Machine-learned estimates follow: all values approximate what the named method would give, and none is a calculation or measurement. Some random noise has been added.

Method: ML-r²SCAN; property: segregation energy; structure: an extra Na atom between lattice sites located at the Si (110)/CoSi boundary (remark: an idealized interface); value: about -2.29 eV.
Based on ML-r²SCAN, the energy of segregation (dopant at the optimal interface site minus dopant in the semiconductor) for an interstitial F atom at an interface site in the V3Ge (relaxed from COD 1538974)/Si (111) stack (remark: an idealized interface) is estimated at -0.6 eV.
For the interface segregation energy (lowest-energy interface site minus semiconductor bulk site) of Co at an interstitial site at the interface between ScPt and Si (111) (remark: an idealized interface), ML-r²SCAN yields about -1.4 eV.
Method: ML-r²SCAN; property: interface segregation energy (lowest-energy interface site minus semiconductor bulk site); structure: one Ta atom in an interstitial position at the plane of contact between VIr3 (relaxed from COD 1538096) and Si (111) (remark: an idealized interface); value: -2.1 eV.
For the segregation energy (minimum dopant energy over interface sites minus its energy within the semiconductor) for N occupying one Ge site at the boundary between Ge (110) and a film of LaCu2 (remark: an idealized interface), the ML-r²SCAN value is about -1.4 eV.
In ML-r²SCAN, the minimum segregation energy (interface minus semiconductor interior, at the most favourable site) associated with the ZrGe2/Ge (100) interface with Mn at an interstitial site (remark: an idealized interface) is -3.3 eV.
The table lists the ML-r²SCAN segregation energy (final minus initial energy as the dopant leaves the semiconductor interior for the best interface site) for F at an interstitial site at the interface between HfMo2 and Si (110) (remark: an idealized interface) as about -1.3 eV.
